Calculated results with some random noise added

Q: What does approximate HSE06 give for C on As's site next to Cu on Ga's site in zinc-blende GaAs?
A: The ε(-2/-3) − E_V is 0.43 eV.